Learned estimates of DFT results:

[ML-r2SCAN+U shifted to the HSE06 gap] monoclinic TiSi5O12 in C2: refractive index along the c axis at 589 nm = 1.6